ML estimates for possibly hypothetical materials (not calculations)

With ML-r2SCAN with HSE06 band edges, we obtain for a Ti3Sb/AlGaN2(10-10) Schottky contact (remark: this method failed a lab check) a Schottky barrier Φn of 1.37 eV. With ML-r2SCAN with HSE06 band edges, we obtain for WB on O-terminated diamond(110) (remark: this method failed a lab check) a Schottky barrier Φn of 3.61 eV. Calculations on a Nb3Rh/GaSb(110) Schottky contact with ML-r2SCAN with HSE06 band edges (remark: this method failed a lab check) yield a Schottky barrier Φn of 0.33 eV. Calculations on a VB2/BP(110) Schottky contact with ML-r2SCAN with HSE06 band edges (remark: this method failed a lab check) yield a Schottky barrier Φn of 1.27 eV. With ML-r2SCAN with HSE06 band edges, we obtain for a ScB2/Si(110) Schottky contact, with interfacial Sn (remark: this method failed a lab check) a Schottky barrier Φn of 0.44 eV. With ML-r2SCAN with HSE06 band edges, we obtain for Sc3CoC4 on α-Ga2O3(11-20) (remark: this method failed a lab check) a Schottky barrier Φn of 0.24 eV. With ML-r2SCAN with HSE06 band edges, we obtain for a HfGe2/ZnO(0001) Schottky contact (remark: this method failed a lab check) a Schottky barrier Φn of -0.90 eV. With ML-r2SCAN with HSE06 band edges, we obtain for an YB2/AlAs(001) Schottky contact (remark: this method failed a lab check) a Schottky barrier Φn of 0.66 eV. Calculations on a Zr2Ag/β-Ga2O3(001) Schottky contact with ML-r2SCAN with HSE06 band edges (remark: this method failed a lab check) yield a Schottky barrier Φn of -0.08 eV. With ML-r2SCAN with HSE06 band edges, we obtain for NbCo2 on N-terminated diamond(001) (remark: this method failed a lab check) a Schottky barrier Φn of 3.32 eV. With ML-r2SCAN with HSE06 band edges, we obtain for a MoAl5/SiGe(100) Schottky contact (remark: this method failed a lab check) a Schottky barrier Φn of 0.63 eV. Calculations on V3Pt on InAs(001) with ML-r2SCAN with HSE06 band edges (remark: this method failed a lab check) yield a Schottky barrier Φn of -0.28 eV. Calculations on a Nb3Ir/AlGaN2(0001) Schottky contact with ML-r2SCAN with HSE06 band edges (remark: this method failed a lab check) yield a Schottky barrier Φn of 1.17 eV. Calculations on a Sn/AlGaN2(10-10) Schottky contact with ML-r2SCAN with HSE06 band edges (remark: this method failed a lab check) yield a Schottky barrier Φn of 1.76 eV. Calculations on a TiB2/AlGaSb2(001) Schottky contact with ML-r2SCAN with HSE06 band edges (remark: this method failed a lab check) yield a Schottky barrier Φn of 0.50 eV. Calculations on a Cr/ZnO(0001) Schottky contact with ML-r2SCAN with HSE06 band edges (remark: this method failed a lab check) yield a Schottky barrier Φn of -0.36 eV.